Estimated by a model fitted to DFT

niobium-tin(110) on lead selenide (110) was studied in ML-estimated r2SCAN+rVV10 (remark: this method failed a lab check: work of separation), where its separation work equals 2.52 J m⁻². Within ML-estimated r2SCAN+rVV10, R-3c Ti2O3(11-20) on Fm-3m PbTe(100) (remark: this method failed a lab check: work of separation) is found to have a separation work of 0.71 J m⁻². P3121 Te(10-10) on I4mm Pb2ZrTiO6(110) [perovskite (100)] was studied in ML-estimated r2SCAN+rVV10, where its separation work equals 0.42 J m⁻². P63/mmc Dy(0001) on Pm-3m RuAl(110) was studied in ML-estimated r2SCAN+rVV10, where its separation work equals 3.78 J m⁻². Within ML-estimated r2SCAN+rVV10, R-3m NaLuS2(0001) on Pnma SrCO3(001) is found to have a separation work of 0.97 J m⁻². iron(100) on silver subfluoride (011̄1) was studied in ML-estimated r2SCAN+rVV10, where its separation work equals 2.33 J m⁻². P63/mcm Zr5Si3(10-10) on R-3m KLuS2(10-14) was studied in ML-estimated r2SCAN+rVV10 (remark: this method failed a lab check: work of separation), where its separation work equals 1.32 J m⁻². Within ML-estimated r2SCAN+rVV10, Fm-3m Au(111) on Fm-3m Co(100) is found to have a separation work of 3.28 J m⁻². Within ML-estimated r2SCAN+rVV10, titanium trialuminide (001) on PdCu₃(111) is found to have a separation work of 3.64 J m⁻². Within ML-estimated r2SCAN+rVV10, tantalum(110) on magnesium phosphide (110) (remark: this method failed a lab check: work of separation) is found to have a separation work of 2.61 J m⁻². pentatitanium trisilicide (101̄0) on silicon carbide (110) [F4̄3m] was studied in ML-estimated r2SCAN+rVV10 (remark: this method failed a lab check: work of separation), where its separation work equals 4.37 J m⁻². SrHg(100) on boron suboxide (0001) was studied in ML-estimated r2SCAN+rVV10 (remark: this method failed a lab check: work of separation), where its separation work equals 2.17 J m⁻². Within ML-estimated r2SCAN+rVV10, AgCd₂GaS₄(100) on hexagonal molybdenum disulfide (0001) is found to have a separation work of 0.29 J m⁻². Within ML-estimated r2SCAN+rVV10, LaPt₂(100) on zirconium(0001) is found to have a separation work of 3.57 J m⁻². Within ML-estimated r2SCAN+rVV10, lead iodide (0001) on tellurium dioxide (110) is found to have a separation work of 0.18 J m⁻². yttrium dihydride (111) on TiIr₃(111) was studied in ML-estimated r2SCAN+rVV10, where its separation work equals 2.9 J m⁻². Cmce KO(110) on Pa-3 RuTe2(100) was studied in ML-estimated r2SCAN+rVV10, where its separation work equals 0.55 J m⁻². Within ML-estimated r2SCAN+rVV10, hexagonal molybdenum ditelluride (0001) on indium nitride (112̄0) is found to have a separation work of 0.47 J m⁻². Within ML-estimated r2SCAN+rVV10, P63/mcm Zr5Al3C(10-10) on Fm-3m HoTe(100) is found to have a separation work of 1.57 J m⁻². Within ML-estimated r2SCAN+rVV10, lutetium monosulfide (100) on scandium monosilicide (001) is found to have a separation work of 1.44 J m⁻². Within ML-estimated r2SCAN+rVV10, titanium digermanide (001) on titanium(III) oxide (0001) is found to have a separation work of 2.46 J m⁻². palladium silicide (101̄0) on tetragonal yttrium disilicide (103) was studied in ML-estimated r2SCAN+rVV10, where its separation work equals 2.61 J m⁻². Within ML-estimated r2SCAN+rVV10, Pnma CoB(210) on Pnma SrRuO3(010) is found to have a separation work of 2.74 J m⁻². I41/amd Sn(110) on P63/mmc Ru(0001) was studied in ML-estimated r2SCAN+rVV10, where its separation work equals 3.01 J m⁻². Within ML-estimated r2SCAN+rVV10, the N-ended Ti₃AlN(001)–iron(110) interface (remark: this method has passed no lab check, and failed one on pairs that react) is found to have an ideal work of separation (W_sep) of 3.67 J m⁻². copper germanium sulfide (010) on calcium orthogermanate (010) was studied in ML-estimated r2SCAN+rVV10, where its separation work equals 1.13 J m⁻². Within ML-estimated r2SCAN+rVV10, FeCo(110) on Mo₃Te₄(011̄2) is found to have a separation work of 1.49 J m⁻². Within ML-estimated r2SCAN+rVV10, R-3c LaCuO3(01-12) on I4/mcm Mo2B(001) is found to have a separation work of 6.65 J m⁻². Within ML-estimated r2SCAN+rVV10, discandium carbide (101̄0) on dysprosium dihydride (111) is found to have a separation work of 1.56 J m⁻². Within ML-estimated r2SCAN+rVV10, technetium(0001) on Ba₄Sb₂O(101) (remark: this method failed a lab check: work of separation) is found to have a separation work of 1.55 J m⁻². tungsten disilicide (101) on barium hexafluorotitanate (011̄2) was studied in ML-estimated r2SCAN+rVV10 (remark: this method failed a lab check: work of separation), where its separation work equals 0.55 J m⁻². Cmc21 Bi2SiO5(100) on Pnma Sr2Si(001) was studied in ML-estimated r2SCAN+rVV10, where its separation work equals 1.91 J m⁻².